Surrogate-model predictions

Calculations on NbO(100) (Pm-3m) on BaSnO3(100) (Pm-3m) with ML-r2SCAN+rVV10 (remark: this method failed a lab check: work of separation) yield a W_sep of 4 J/m².

Calculations on CdS(0001)B (P6_3mc) on BaSe3(100) (P-42_1m) with ML-r2SCAN+rVV10 yield a W_sep of 0.75 J/m².

With ML-r2SCAN+rVV10, we obtain for Ru(0001) (P6_3/mmc) on SiO2(110) (I-42d) (remark: this method failed a lab check: work of separation) a W_sep of 1.72 J/m².

Calculations on LaRu2(111) (Fd-3m) on Cs2PtC2(11-20) (P-3m1) with ML-r2SCAN+rVV10 (remark: this method failed a lab check: work of separation) yield a W_sep of 1.22 J/m².

With ML-r2SCAN+rVV10, we obtain for VB2(10-11) (P6/mmm) on InGaO3(0001) (P6_3/mmc) (remark: this method failed a lab check: work of separation) a W_sep of 1.47 J/m².

With ML-r2SCAN+rVV10, we obtain for MnPt(001) (P4/mmm) on LaOS(111) (Cmce) (remark: this method failed a lab check: work of separation) a W_sep of 1.63 J/m².

Calculations on PdAs2(100) (Pa-3) on ZrS3(001) (P2_1/m) with ML-r2SCAN+rVV10 (remark: this method failed a lab check: work of separation) yield a W_sep of 0.3 J/m².

With ML-r2SCAN+rVV10, we obtain for Fm-3m Na2O(110) on F-43m ZnS(100) a W_sep of 1.18 J/m².

Calculations on Hf3Si2(100) (P4/mbm) on SbI3(10-11) (R-3) with ML-r2SCAN+rVV10 (remark: this method failed a lab check: work of separation) yield a W_sep of 2.59 J/m².

With ML-r2SCAN+rVV10, we obtain for Hf3Te2(001) (I4/mmm) on BaGeF6(10-10) (R-3m) (remark: this method failed a lab check: work of separation) a W_sep of 0.21 J/m².

With ML-r2SCAN+rVV10, we obtain for P63mc MgTe(10-10) on Pnma Sn2S3(001) a W_sep of 0.26 J/m².

Calculations on NbSe2(0001) (P6_3/mmc) on CuS(0001) (P6_3/mmc) with ML-r2SCAN+rVV10 yield a W_sep of 0.9 J/m².